Compound; Space group; Method; Mean acoustic wave velocity [km/s]
Ga6TeSe2S6; P3m1; ML-r2SCAN+rVV10; 2.5
C12H8NpCuN8O4; C2/c; ML-r2SCAN+rVV10; 2.0
Sr2PbSnTe4; R-3m; ML-r2SCAN; 2.2
Ti3VZn2; P-3m1; ML-r2SCAN; 3.4
ZrCoRhPd; F-43m; ML-r2SCAN; 3.0
Eu2BSbCCl; R-3m; ML-r2SCAN; 2.3
La3Cu2Pd6Se3N2; Imm2; ML-r2SCAN; 2.3
Al8MnIr3; C222; ML-r2SCAN; 3.7